Surrogate-model predictions

Q: What does ML-estimated r²SCAN+rVV10 give for a cubic SrPd2(111)/4H silicon carbide (11-20) stack (remark: this method failed a lab check: work of separation)?
A: The W_sep is 2.41 J/m2.

Q: What does ML-estimated r²SCAN+rVV10 give for a hexagonal aluminum diboride (0001)/hexagonal Hf3Al3C5(0001) stack?
A: The W_sep is 3.12 J/m2.

Q: What does ML-estimated r²SCAN+rVV10 give for a cubic yttrium dihydride (110)/orthorhombic barium carbonate (101) stack (remark: this method failed a lab check: work of separation)?
A: The W_sep is 0.98 J/m2.

Q: What does ML-estimated r²SCAN+rVV10 give for I4/mmm In(101) on P4/mmm FeNi(001)?
A: The W_sep is 2.37 J/m2.

Q: What does ML-estimated r²SCAN+rVV10 give for a MAX-phase Ti2AlN(10-10)/zircon-type hafnium silicate (110) stack (remark: this method failed a lab check: work of separation)?
A: The W_sep is 1.06 J/m2.

Q: What does ML-estimated r²SCAN+rVV10 give for a cubic PtSn2(111)/tetragonal lead chlorofluoride (001) stack (remark: this method failed a lab check: work of separation)?
A: The W_sep is 0.28 J/m2.

Q: What does ML-estimated r²SCAN+rVV10 give for R-3 Pd20Te7(11-20) on R-3c Zr3O(10-11)?
A: The W_sep is 3.66 J/m2.

Task: estimate the ML-estimated r²SCAN+rVV10 result for Pm-3m RuAl(100) on Pm-3m SrMg(110).
Answer: W_sep 3.04 J/m2

Q: What does ML-estimated r²SCAN+rVV10 give for a β-MoTe2(001)/tetragonal Nb5Se4(100) stack?
A: The W_sep is 0.2 J/m2.

Task: estimate the ML-estimated r²SCAN+rVV10 result for R-3c GaF3(10-14) on I-42d SiO2(100).
Answer: W_sep 2.19 J/m2

Task: estimate the ML-estimated r²SCAN+rVV10 result for a cubic aluminum antimonide (110)/monoclinic zinc pyrovanadate (110) stack.
Answer: W_sep 1.01 J/m2

Task: estimate the ML-estimated r²SCAN+rVV10 result for an AlB2-type yttrium disilicide (10-10)/cubic cobalt chromite (110) stack (remark: this method failed a lab check: work of separation).
Answer: W_sep 1.59 J/m2

Q: What does ML-estimated r²SCAN+rVV10 give for a fcc copper(100)/rocksaline MgMoN2(0001) stack (remark: this method failed a lab check: work of separation)?
A: The W_sep is 2.16 J/m2.

Task: estimate the ML-estimated r²SCAN+rVV10 result for copper(001) on a Sr-ended SrVO3(001) (cubic perovskite structure) substrate (remark: this method has passed no lab check, and failed one on pairs that react).
Answer: W_sep 1.01 J/m2

Q: What does ML-estimated r²SCAN+rVV10 give for a rhombohedral molybdenum diboride (10-14)/rhombohedral SmSI(0001) stack (remark: this method failed a lab check: work of separation)?
A: The W_sep is 0.44 J/m2.

Q: What does ML-estimated r²SCAN+rVV10 give for a cubic TbHg(111)/C49 zirconium disilicide (001) stack?
A: The W_sep is 2.44 J/m2.

Task: estimate the ML-estimated r²SCAN+rVV10 result for P6/mmm ZrB2(10-11) on P4/mmm FePt(001).
Answer: W_sep 4.18 J/m2

Q: What does ML-estimated r²SCAN+rVV10 give for I4/mmm La2O2Te(103) on R-3m RbErS2(10-14)?
A: The W_sep is 1.03 J/m2.

Q: What does ML-estimated r²SCAN+rVV10 give for an orthorhombic Ti9Se2(010)/orthorhombic zirconium digermanide (010) stack?
A: The W_sep is 2.36 J/m2.

Q: What does ML-estimated r²SCAN+rVV10 give for Pm-3m LaPd3(111) on R-3m SnSb2Te4(0001) (remark: this method failed a lab check: work of separation)?
A: The W_sep is 1.32 J/m2.

Q: What does ML-estimated r²SCAN+rVV10 give for a chalcopyrite CuBS2(110)/cubic yttrium nitride (100) stack?
A: The W_sep is 0.69 J/m2.

Task: estimate the ML-estimated r²SCAN+rVV10 result for an orthorhombic nickel monosilicide (001)/B2 ErMg(100) stack.
Answer: W_sep 3.58 J/m2

Q: What does ML-estimated r²SCAN+rVV10 give for a bcc niobium(110)/hexagonal ruthenium(10-10) stack?
A: The W_sep is 5.87 J/m2.

Task: estimate the ML-estimated r²SCAN+rVV10 result for I4/m Hf5Te4(110) on Fm-3m GeTe(100) (remark: this method failed a lab check: work of separation).
Answer: W_sep 0.77 J/m2

Task: estimate the ML-estimated r²SCAN+rVV10 result for a L12 VIr3(110)/monoclinic Y2MoO6(010) stack (remark: this method failed a lab check: work of separation).
Answer: W_sep 2.33 J/m2

Task: estimate the ML-estimated r²SCAN+rVV10 result for cobalt(0001) on a tantalum hemicarbide (01−12) (anti-CdI2 structure) substrate (remark: this method has passed no lab check, and failed one on pairs that react).
Answer: W_sep 3.96 J/m2

Task: estimate the ML-estimated r²SCAN+rVV10 result for Pm-3n W(100) on P-3m1 Hf2N2S(01-11) (remark: this method failed a lab check: work of separation).
Answer: W_sep 2.95 J/m2

Q: What does ML-estimated r²SCAN+rVV10 give for a MAX-phase Ti2GaN(0001)/hexagonal beryllium oxide (10-10) stack (remark: this method failed a lab check: work of separation)?
A: The W_sep is 1.72 J/m2.

Q: What does ML-estimated r²SCAN+rVV10 give for a hexagonal ruthenium(0001)/rhombohedral KDyS2(10-14) stack (remark: this method failed a lab check: work of separation)?
A: The W_sep is 1.64 J/m2.

Task: estimate the ML-estimated r²SCAN+rVV10 result for a cubic trivanadium silicide (110)/cubic cobalt disilicide (110) stack.
Answer: W_sep 4.48 J/m2

Q: What does ML-estimated r²SCAN+rVV10 give for silver(001) on a beryllium aluminate (101) (olivine structure) substrate (remark: this method failed a lab check: a work of adhesion's change between two substrates)?
A: The W_sep is 0.85 J/m2.

Task: estimate the ML-estimated r²SCAN+rVV10 result for a cubic iridium(110)/cubic aluminum antimonide (110) stack (remark: this method failed a lab check: work of separation).
Answer: W_sep 3.4 J/m2